the WAg₂S₄ homobilayer was studied in ML-r²SCAN+rVV10 (remark: this method failed a lab check), where its ideal work of separation equals 0.235 J/m^2.
bilayer NbPt2Te3 was studied in ML-r²SCAN+rVV10 (remark: this method failed a lab check), where its ideal work of separation equals 0.396 J/m^2.
Within ML-r²SCAN+rVV10, the CdSbSe₂F homobilayer (remark: this method failed a lab check) is found to have an ideal work of separation of 0.369 J/m^2.
the CrPSe₃ homobilayer was studied in ML-r²SCAN+rVV10 (remark: this method failed a lab check), where its ideal work of separation equals 0.287 J/m^2.
Within ML-r²SCAN+rVV10, the CrSbS₃ homobilayer (remark: this method failed a lab check) is found to have an ideal work of separation of 0.328 J/m^2.
Within ML-r²SCAN+rVV10, the TiGeSe₃ homobilayer (remark: this method failed a lab check) is found to have an ideal work of separation of 0.314 J/m^2.
the TiBi₂ homobilayer was studied in ML-r²SCAN+rVV10 (remark: this method failed a lab check), where its ideal work of separation equals 0.417 J/m^2.
Within ML-r²SCAN+rVV10, bilayer Cs2Hf(OH)6 (remark: this method failed a lab check) is found to have an ideal work of separation of 0.442 J/m^2.
the Ta₂PtS₆ homobilayer was studied in ML-r²SCAN+rVV10 (remark: this method failed a lab check), where its ideal work of separation equals 0.342 J/m^2.
the CrAg₂Se₄ homobilayer was studied in ML-r²SCAN+rVV10 (remark: this method failed a lab check), where its ideal work of separation equals 0.347 J/m^2.
Within ML-r²SCAN+rVV10, bilayer Hf5P2Te4 (remark: this method failed a lab check) is found to have an ideal work of separation of 0.379 J/m^2.
the MgC₄H₂O₄(H₂O)₂ homobilayer was studied in ML-r²SCAN+rVV10 (remark: this method failed a lab check), where its ideal work of separation equals 0.573 J/m^2.
Within ML-r²SCAN+rVV10, the SrCl₂O₄ homobilayer (remark: this method failed a lab check) is found to have an ideal work of separation of 0.317 J/m^2.
the FeTe homobilayer was studied in ML-r²SCAN+rVV10 (remark: this method failed a lab check), where its ideal work of separation equals 0.324 J/m^2.
Within ML-r²SCAN+rVV10, the NbRuSe₄ homobilayer (remark: this method failed a lab check) is found to have an ideal work of separation of 0.371 J/m^2.
Within ML-r²SCAN+rVV10, the Bi₂TeS₂ homobilayer (remark: this method failed a lab check) is found to have an ideal work of separation of 0.278 J/m^2.
the Pb₂Bi₂S₅ homobilayer was studied in ML-r²SCAN+rVV10 (remark: this method failed a lab check), where its ideal work of separation equals 0.286 J/m^2.
the VRhTe₄ homobilayer was studied in ML-r²SCAN+rVV10 (remark: this method failed a lab check), where its ideal work of separation equals 0.417 J/m^2.
the SnCPH₃O₃ homobilayer was studied in ML-r²SCAN+rVV10 (remark: this method failed a lab check), where its ideal work of separation equals 0.205 J/m^2.
Within ML-r²SCAN+rVV10, the CrAsS₄ homobilayer (remark: this method failed a lab check) is found to have an ideal work of separation of 0.263 J/m^2.
Within ML-r²SCAN+rVV10, bilayer CuTe2I (remark: this method failed a lab check) is found to have an ideal work of separation of 0.301 J/m^2.
the Nb₂NiS₆ homobilayer was studied in ML-r²SCAN+rVV10 (remark: this method failed a lab check), where its ideal work of separation equals 0.340 J/m^2.
Within ML-r²SCAN+rVV10, the MnBi₂Te₄ homobilayer (remark: this method failed a lab check) is found to have an ideal work of separation of 0.301 J/m^2.
bilayer BiSbSe3 was studied in ML-r²SCAN+rVV10 (remark: this method failed a lab check), where its ideal work of separation equals 0.290 J/m^2.
Within ML-r²SCAN+rVV10, the FeI₂ homobilayer (remark: this method failed a lab check) is found to have an ideal work of separation of 0.216 J/m^2.
the NbRhS₄ homobilayer was studied in ML-r²SCAN+rVV10 (remark: this method failed a lab check), where its ideal work of separation equals 0.343 J/m^2.
bilayer TaSe2Cl2 was studied in ML-r²SCAN+rVV10 (remark: this method failed a lab check), where its ideal work of separation equals 0.234 J/m^2.
Within ML-r²SCAN+rVV10, the MoZnTeO₆ homobilayer (remark: this method failed a lab check) is found to have an ideal work of separation of 0.539 J/m^2.
bilayer Ta4Co2PdSe12 was studied in ML-r²SCAN+rVV10 (remark: this method failed a lab check), where its ideal work of separation equals 0.340 J/m^2.
Within ML-r²SCAN+rVV10, the AsI₃ homobilayer (remark: this method failed a lab check) is found to have an ideal work of separation of 0.209 J/m^2.
the CaThI₆ homobilayer was studied in ML-r²SCAN+rVV10 (remark: this method failed a lab check), where its ideal work of separation equals 0.232 J/m^2.
the TaPt₂Te₃ homobilayer was studied in ML-r²SCAN+rVV10 (remark: this method failed a lab check), where its ideal work of separation equals 0.380 J/m^2.